Estimates for ideal, clean interfaces

ML-estimated r2SCAN+rVV10 predicts that Fd$\bar{3}$m LiZn (100) on Pm$\bar{3}$n Mo$_3$Ge (100) has a work of separation of 2.82 J/m². ML-estimated r2SCAN+rVV10 predicts that I$\bar{4}$2d CuInS$_2$ (101) on P4$_1$2$_1$2 SiO$_2$ (100) has a work of separation of 1.79 J/m². ML-estimated r2SCAN+rVV10 predicts that the NbC (110)/TiAl (101) interface (remark: this method has passed no lab check, and failed one on pairs that react) has a work of separation of 4.14 J/m². ML-estimated r2SCAN+rVV10 gives P6/mmm TiB$_2$ (0001) on P$\bar{4}$m2 InGaSb$_2$ (100) [zincblende (110)] (remark: this method failed a lab check: work of separation) a work of separation of 2.83 J/m². ML-estimated r2SCAN+rVV10 predicts that R$\bar{3}$c Ni$_3$C (11$\bar{2}$3) on I4/mmm Dy$_2$O$_2$Te (102) (remark: this method failed a lab check: work of separation) has a work of separation of 1.64 J/m². ML-estimated r2SCAN+rVV10 gives Fm$\bar{3}$m Au (100) on P$\bar{3}$1c Ti$_3$O (10$\bar{1}$0) a work of separation of 3.69 J/m². ML-estimated r2SCAN+rVV10 gives P21/m TiS3(001) on P-421m AgYTe2(001) a work of separation of 0.25 J/m². ML-estimated r2SCAN+rVV10 gives Pm$\bar{3}$m FeNi$_3$ (110) on Fm$\bar{3}$m Ni (111) a work of separation of 3.95 J/m². ML-estimated r2SCAN+rVV10 gives the Mo-ended MoB$_2$ (0001)/Cr (110) interface (remark: this method has passed no lab check, and failed one on pairs that react) a work of separation of 4.71 J/m². ML-estimated r2SCAN+rVV10 gives I4/mcm Zr$_2$Ni (211) on Im$\bar{3}$m Fe (111) a work of separation of 4.7 J/m². ML-estimated r2SCAN+rVV10 predicts that R$\bar{3}$m KDyS$_2$ (10$\bar{1}$4) on Fm$\bar{3}$m SnF$_3$ (110) has a work of separation of 0.62 J/m². ML-estimated r2SCAN+rVV10 gives Fm$\bar{3}$m Ag (111) on Pm$\bar{3}$m TmIn$_3$ (100) a work of separation of 1.84 J/m². ML-estimated r2SCAN+rVV10 predicts that Fd$\bar{3}$m LaRh$_2$ (111) on P6/mmm TiB$_2$ (0001) has a work of separation of 4.54 J/m². ML-estimated r2SCAN+rVV10 gives Fd$\bar{3}$m LiGa (110) on Fd$\bar{3}$m Gd$_2$Sn$_2$O$_7$ (110) (remark: this method failed a lab check: work of separation) a work of separation of 1.36 J/m². ML-estimated r2SCAN+rVV10 predicts that I4/mcm Ta5Si3(110) on Pm-3m SrHg(111) has a work of separation of 2.15 J/m². ML-estimated r2SCAN+rVV10 predicts that the Ta-ended Ta$_2$N (0001)/Pt (111) interface (remark: this method has passed no lab check, and failed one on pairs that react) has a work of separation of 6.47 J/m².